crystal, space group, functional, interband ε2 (2 eV)
SrRh6H4, P6/mmm, ML-DFT-r2SCAN, 15.6